# A fitted model's guesses for materials that may not exist (not simulated directly)

At the ML-r2SCAN+rVV10 level, KCl(100) deposited on NdCuS2(110) (remark: this method failed a lab check) shows a W_sep of 0.41 J m-2.

According to ML-r2SCAN+rVV10, CuTe(001) deposited on CuInTe2(001) (remark: this method failed a lab check) has a W_sep of 0.19 J m-2.

At the ML-r2SCAN+rVV10 level, PtGe(001) deposited on MnPS3(001) (remark: this method failed a lab check) shows a W_sep of 0.33 J m-2.

At the ML-r2SCAN+rVV10 level, trigonal SiO2(10-10) deposited on PbBi2S4(001) (remark: this method failed a lab check) shows a W_sep of 1.56 J m-2.

According to ML-r2SCAN+rVV10, Fm-3m Ca(110) on Cmc21 MoP2(021) (remark: this method failed a lab check) has a W_sep of 2.47 J m-2.

According to ML-r2SCAN+rVV10, P6/mmm ThNi2(10-11) on Fm-3m Cu(111) (remark: this method failed a lab check) has a W_sep of 3.01 J m-2.

At the ML-r2SCAN+rVV10 level, La10Si8O3(10-10) deposited on NaBiO3(0001) (remark: this method failed a lab check) shows a W_sep of 4.46 J m-2.

According to ML-r2SCAN+rVV10, Fm-3m Ag(111) on Pa-3 MgTe2(110) (remark: this method failed a lab check) has a W_sep of 1.02 J m-2.

At the ML-r2SCAN+rVV10 level, Nb2AlC(0001) deposited on Cu2WS4(001) (remark: this method failed a lab check) shows a W_sep of 2.50 J m-2.

According to ML-r2SCAN+rVV10, P63/mmc MoS2(0001) on P212121 BaSiO3(001) (remark: this method failed a lab check) has a W_sep of 0.32 J m-2.

At the ML-r2SCAN+rVV10 level, ZrS2(0001) deposited on cubic BaTiO3(110), lattice match 3 (remark: this method failed a lab check) shows a W_sep of 0.34 J m-2.

At the ML-r2SCAN+rVV10 level, Ti2GaC(0001) deposited on hexagonal MoTe2(0001), lattice match 2 (remark: this method failed a lab check) shows a W_sep of 1.90 J m-2.

According to ML-r2SCAN+rVV10, Sn(110) deposited on VH2(111), lattice match 3 (remark: this method failed a lab check) has a W_sep of 1.14 J m-2.

At the ML-r2SCAN+rVV10 level, Pd7Se4(100) deposited on SiGe(110) (remark: this method failed a lab check) shows a W_sep of 2.48 J m-2.

At the ML-r2SCAN+rVV10 level, I4/mcm Ba3SiO5(112) on R-3m Y2C(10-14) (remark: this method failed a lab check) shows a W_sep of 1.06 J m-2.

According to ML-r2SCAN+rVV10, Fm-3m Yb(111) on R-3 SbI3(0001) (remark: this method failed a lab check) has a W_sep of 1.70 J m-2.

At the ML-r2SCAN+rVV10 level, YNiSb(110) deposited on ZnSnP2(110) (remark: this method failed a lab check) shows a W_sep of 1.65 J m-2.

According to ML-r2SCAN+rVV10, RuAs2(001) deposited on BAs(111)B (remark: this method failed a lab check) has a W_sep of 2.38 J m-2.

According to ML-r2SCAN+rVV10, I4/mmm SnF4(001) on I4/mmm Ba4Sb2O(001), fit 2 (remark: this method failed a lab check) has a W_sep of 1.13 J m-2.

At the ML-r2SCAN+rVV10 level, NdAlO3(01-12) deposited on ZrS2(0001) (remark: this method failed a lab check) shows a W_sep of 0.73 J m-2.

According to ML-r2SCAN+rVV10, PbSe(100) deposited on LaSeF(10-10) (remark: this method failed a lab check) has a W_sep of 0.44 J m-2.

According to ML-r2SCAN+rVV10, hexagonal CdS(10-10) deposited on cubic TaN(100) (remark: this method failed a lab check) has a W_sep of 1.07 J m-2.

At the ML-r2SCAN+rVV10 level, Li3Sb(110) deposited on 6H SiC(0001)B (remark: this method failed a lab check) shows a W_sep of 2.19 J m-2.

According to ML-r2SCAN+rVV10, Bi2Te3(0001) deposited on Pd7Se4(010) (remark: this method failed a lab check) has a W_sep of 1.05 J m-2.

According to ML-r2SCAN+rVV10, NbAs(103) deposited on TiAl3(001) (remark: this method failed a lab check) has a W_sep of 2.87 J m-2.

According to ML-r2SCAN+rVV10, NaYS2(10-14) deposited on Zn2V2O7(110) (remark: this method failed a lab check) has a W_sep of 0.83 J m-2.

According to ML-r2SCAN+rVV10, Ba2ZrS4(001) deposited on BiNbO4(010) (remark: this method failed a lab check) has a W_sep of 0.67 J m-2.

At the ML-r2SCAN+rVV10 level, Pa(110) deposited on TiSi2(010) [Cmcm] (remark: this method failed a lab check) shows a W_sep of 4.03 J m-2.

According to ML-r2SCAN+rVV10, P63/mmc Ti2AlN(0001) on Pa-3 CuS2(110) (remark: this method failed a lab check) has a W_sep of 5.35 J m-2.

At the ML-r2SCAN+rVV10 level, Ca3Ti2O7(100) deposited on OsAl2(101), lattice match 2 (remark: this method failed a lab check) shows a W_sep of 1.76 J m-2.

According to ML-r2SCAN+rVV10, Ag3AsS3(11-20) deposited on BiTaO4(110) (remark: this method failed a lab check) has a W_sep of 0.65 J m-2.

According to ML-r2SCAN+rVV10, NbAs2(20-1) deposited on NaF(100) (remark: this method failed a lab check) has a W_sep of 0.29 J m-2.